Rough figures, taken from calculations and perturbed at random.

The approximate r2SCAN+rVV10 number for the ideal work of separation (W_sep) of Al(111) in contact with rock salt-structured HfC(110) is about 4.20 J m-2.
As for Ge on Si's site next to interstitial O in alpha-quartz SiO2 (P3221), the complex binding energy ((Ge_{Si}-Oᵢ)[0] from Ge_{Si}[0] + Oᵢ[0], positive if bound) with approximate PBE0 comes out at -0.08 eV.
We report the approximate DFT-r2SCAN 3D migration barrier for interstitial Zn diffusion in SiGe (#216, ordered zinc-blende, neutral charge state) as about 0.20 eV.
Estimated impurity segregation energy (interface minus bulk GaAs) for Sb in place of As or P at the interface of In0.5Ga0.5P on GaAs(001) (0.78×10¹⁴ per cm²) (approximate DFT-r2SCAN): about 0.0 eV.
With the approximate DFT-HSE06 functional, the shift in band alignment of In₀.₂₅Ga₀.₇₅N with respect to GaN for As in place of N at the interface of In0.25Ga0.75N on GaN(0001) (2.85×10¹⁴ per cm²) works out to about -0.1 eV.
The short answer is that the approximate DFT-r2SCAN impurity segregation energy (interface minus bulk InP) for bismuth substituted for arsenic or phosphorus at the interface between In₀.₅Ga₀.₅As and the InP(001) substrate (1.43×10¹⁴ per cm²) is -0.10 eV.
The predicted complex binding energy ((P_{Ge}-V_{Ge})[-] from P_{Ge}[+] + V_{Ge}[2-], positive if bound) for a P–vacancy defect pair (P_{Ge}–V_{Ge}) in alpha-quartz GeO₂ (#152) (remark: P_Ge–v_Ge can rearrange into a lower defect; v_Ge can rearrange into a lower defect), using approximate DFT-HSE06, is 2.0 eV.
In this work, the complex binding energy ((F_{C}-Ge_{Si})[+] from F_{C}[+] + Ge_{Si}[0], positive if bound) for a F–Ge defect pair (F_{C}–Ge_{Si}) in 4H-SiC (#186) at the approximate DFT-r2SCAN level is 0.27 eV.
